According to ML-r²SCAN+rVV10, YOF(0001) with a SnO2(100) overlayer, coincidence cell 2 (remark: this method failed a lab check) has a work of separation (WoS) of 0.82 J m-2.

At the ML-r²SCAN+rVV10 level, Im-3m Na(100) on Cmc21 Cs2S3(010) (remark: this method failed a lab check) shows a work of separation (WoS) of 0.37 J m-2.

According to ML-r²SCAN+rVV10, HoTl(111) with an Au(111) overlayer (remark: this method failed a lab check) has a work of separation (WoS) of 2.82 J m-2.

According to ML-r²SCAN+rVV10, Pn-3m Cu2O(110) on Pmc21 ScAlN2(110) [wurtzite (10-10)] (remark: this method failed a lab check) has a work of separation (WoS) of 2.29 J m-2.

At the ML-r²SCAN+rVV10 level, P21/c Bi2O3(010) on P4/mmm MnAl(201), fit 4 (remark: this method failed a lab check) shows a work of separation (WoS) of 1.60 J m-2.

At the ML-r²SCAN+rVV10 level, GaF3(0001) with a MoP(10-11) overlayer (remark: this method failed a lab check) shows a work of separation (WoS) of 1.29 J m-2.

According to ML-r²SCAN+rVV10, Sb2S3(100) with a LaRh2(110) overlayer (remark: this method failed a lab check) has a work of separation (WoS) of 2.36 J m-2.

At the ML-r²SCAN+rVV10 level, HfS2(0001) with a NdS2(010) overlayer (remark: this method failed a lab check) shows a work of separation (WoS) of 0.37 J m-2.